Estimates, from a fitted model

Columns: ML-estimated bulk modulus K [GPa]; ML-estimated highest optical mode frequency [THz]; ML-estimated average atomic volume [Å³ per atom]; ML-estimated shear modulus G [GPa]
Er2Sn4N6C: 80, 37.8, 16.18, 45.7
beryllium vanadium oxide (BeV2O6) (#12): 46, 32.9, 11.57, 32.1
Sr2Bi2TeF8: 50, 13.3, 17.66, 23.9
intermetallic Rb0.8Cu0.2MnBi: 24, 7.14, 31.3, 14.6
intermetallic Al12Pt: 90, 10.6, 16.65, 47.3
Ga4GeC4: 130, 25.3, 13.37, 86
intermetallic Co3Rh5 (#38): 230, 7.16, 12.94, 109
Cr2.9La0.1Te4: 44, 7.03, 24.1, 27.1
CuLiSeO: 47, 18.8, 15.15, 19.3
rubidium sodium fluoride (Rb0.25Na0.75F): 40, 8.47, 15.08, 23.3
holmium titanium sulfide (HoTiS3): 80, 10.8, 19.23, 41.1
magnesium hydride (MgH): 43, 27.9, 12.07, 26.9
K2SBr6: 16, 9.45, 30.6, 7.8
sodium tin phosphide (NaSn4P12): 39, 13.5, 21.8, 24.0
ordered TiSn0.5Si0.5: 120, 12.5, 17.47, 64
Zn5B3ClO9: 100, 39.8, 12.07, 34.0
Bi3FTe: 46, 5.66, 28.2, 16.7
strontium dysprosium gallium oxide (SrDy2Ga2O7): 160, 22.0, 12.51, 77
Ba2YTaS0.2O5.8: 150, 24.8, 15.29, 84
Mn0.9Zn0.1SiN2: 190, 29.0, 10.92, 93
K3Nb9(TeO8)4: 73, 28.2, 14.85, 40.0
NaMg0.2Mn0.8P: 43, 10.9, 19.41, 26.1
LiCo1.45Se0.55O4: 100, 23.7, 10.31, 47.4
iron antimonide (FeSb): 80, 7.64, 17.70, 57